Estimates, from a fitted model

Columns: ML-estimated band gap [electronvolts]; ML-estimated Young modulus [gigapascals]; ML-estimated bulk modulus K [GPa]; ML-estimated atomic volume [Å³]; ML-estimated formation enthalpy [eV/atom]
IPS is 2.31, 21.6, 13.2, 29.2, -0.18
Ca2ZnOsO6 is 0.77, 137, 163, 11.49, -2.2
Bi6Ca4Se13 (Amm2, #38) is 0.58, 55, 44.0, 27.8, -0.9
Te0.9S0.1 (P3121) is 0.52, 41.6, 19.8, 32.5, -0.01
B5Cl2InO10 is 5.20, 68, 44.0, 13.01, -2.1
BaPRbSe4 is 2.81, 23.8, 18.4, 32.0, -1.2
Zn3Ga2O0.03Te5.97 is 1.59, 54, 38.0, 29.2, -0.51
InP0.86As0.14 is 1.21, 83, 66, 25.7, -0.35
ZnS0.84Se0.16 is 3.29, 86, 75, 20.2, -1.0
Ba0.15Pb0.85Te0.5Se0.35S0.15 is 0.57, 56, 40.9, 31.8, -0.66
ordered Li0.5K0.5InSe2 is 2.48, 33.7, 26.1, 27.9, -1.0
KNiBr3 is 2.61, 23.0, 19.5, 27.5, -1.2
KGdS1.2O0.8 is 4.00, 81, 57, 22.0, -2.5
Al0.5In0.5As is 1.56, 86, 68, 25.0, -0.44
Rb1.9Cs0.1HfBr6 is 3.94, 18.0, 13.2, 34.3, -1.9
Cu1.99Mg1.03Ge0.198Pb0.792S4 is 1.56, 62, 65, 20.9, -0.66